Estimates for ideal, clean interfaces

Q: What does ML-predicted r²SCAN+rVV10 give for Nb3S4(11-20) (P6_3/m) with an indium(001) (I4/mmm) overlayer?
A: The work of separation (WoS) is 0.93 J m-2.

Task: estimate the ML-predicted r²SCAN+rVV10 result for Ti5Te4(100) (I4/m) with a diplatinum silicide (101) (I4/mmm) overlayer.
Answer: work of separation (WoS) 0.98 J m-2

Q: What does ML-predicted r²SCAN+rVV10 give for ZrMo2(110) (Fd-3m) with a palladium diarsenide (110) (Pa-3) overlayer?
A: The work of separation (WoS) is 3.79 J m-2.

Task: estimate the ML-predicted r²SCAN+rVV10 result for Pnma LaCrO3(001) on F-43m GaAs(110).
Answer: work of separation (WoS) 1.59 J m-2

Task: estimate the ML-predicted r²SCAN+rVV10 result for copper germanium sulfide (010) (Cc) with a palladium(111) (Fm-3m) overlayer (remark: this method failed a lab check: work of separation).
Answer: work of separation (WoS) 2.06 J m-2

Q: What does ML-predicted r²SCAN+rVV10 give for zinc tin arsenide (110) (I-42d) with an indium(001) (I4/mmm) overlayer (remark: this method failed a lab check: work of separation)?
A: The work of separation (WoS) is 0.83 J m-2.

Task: estimate the ML-predicted r²SCAN+rVV10 result for niobium ditelluride (10-1) (C2/m) with a hafnium(10-11) (P6_3/mmc) overlayer.
Answer: work of separation (WoS) 2.22 J m-2

Q: What does ML-predicted r²SCAN+rVV10 give for technetium(10-11) (P6_3/mmc) with a copper(110) (Fm-3m) overlayer?
A: The work of separation (WoS) is 3.95 J m-2.

Q: What does ML-predicted r²SCAN+rVV10 give for rhodium monotelluride (10-10) (P6_3/mmc) with a NbRh3(100) (Pm-3m) overlayer?
A: The work of separation (WoS) is 3.05 J m-2.

Q: What does ML-predicted r²SCAN+rVV10 give for Zr2Ni(101) (I4/mcm) with a ThGe(100) (Fm-3m) overlayer?
A: The work of separation (WoS) is 2.41 J m-2.

Q: What does ML-predicted r²SCAN+rVV10 give for P63/mmc MoTe2(0001) on R-3m B6As(0001)?
A: The work of separation (WoS) is 0.88 J m-2.

Task: estimate the ML-predicted r²SCAN+rVV10 result for IrGe4(0001) (P3_121) with a HfW2(111) (Fd-3m) overlayer.
Answer: work of separation (WoS) 4.56 J m-2